Machine-learning estimates (not simulated directly)

According to ML-r²SCAN, Mn2CoBi6O12 (space group P21/m) has a shear modulus of 26.5 GPa.